Values estimated by a neural network for materials that may not exist (not calculations).

1. Ga2RhBi3 (space group P63/mcm): ML-r2SCAN+rVV10 mass density 9.7 g cm⁻³
2. a-In17.8Hf13.8Sn4.7O63.7: ML-r2SCAN with HSE06's shift (remark: a learned potential made the glass; this method failed a lab check) refractive index n at λ = 633 nm 2.069
3. Cs2Be2GeTe3S4 (space group Pm, no. 6): ML-r2SCAN shifted to the HSE06 gap optical absorption edge at 1 μm⁻¹ (direct transitions only) 1.90 eV
4. Mg-Nb-Ni compound MgNb2Ni9 (space group P4/mmm, no. 123): ML-r2SCAN meta-GGA cohesive energy E_c 4.90 eV atom⁻¹
5. yttrium chromium germanide YCrGe3 (space group P6_3/mmc, no. 194): ML-r2SCAN meta-GGA Pugh's ratio B/G 1.85
6. La-Mg-Ga compound La2MgGa6 (space group P-3m1, no. 164): ML-r2SCAN meta-GGA intensity reflection coefficient at 650 nm 62.9 %
7. Ca-Ni-In compound CaNi4In (space group F-43m, no. 216): ML-r2SCAN meta-GGA intensity reflection coefficient at 550 nm 59.9 %
8. V2SbP (space group P6_3/mmc, no. 194): ML-r2SCAN meta-GGA interband part of Im ε(ω) at a photon energy of 1.5 eV 24.2
9. ScCo3Ga2 (space group P6/mmm): ML-r2SCAN meta-GGA d ln M/d ln V 1.46
10. Ga2CrSbO8 (space group Cmmm, no. 65): ML-r2SCAN+U energy offset ΔE to the next same-spin valence band 0.304 eV
11. In0.5625Ga0.4375As0.9375P0.0625/In0.125Al0.125Ga0.75As0.8125Sb0.1875 on AlAs0.875Sb0.125(110): ML-HSE06 + SOC estimated energy gap of the second layer 1.01 eV
12. Pt-Ag-Sn compound PtAg4Sn (space group C2/m, no. 12): ML-r2SCAN meta-GGA bulk modulus 117 GPa
13. Ce2Al2B7Ir (space group R3m): ML-r2SCAN meta-GGA maximum local spin magnetic moment μ_spin within a sphere 0.65 μB
14. (101) Sr5As3F surface (space group I4/mcm, no. 140), from the bulk band edges: ML-HSE06 hybrid DFT EA 1.29 eV
15. Ba3AsBO3 (space group F222, no. 22), T = 300 K: ML-r2SCAN+rVV10 heat-capacity-weighted phonon–phonon linewidth in per cent of frequency 3.65
16. NiAl2GeO6 (space group R3): ML-r2SCAN+U lattice vibrational free energy at 100 K 83.4 meV/atom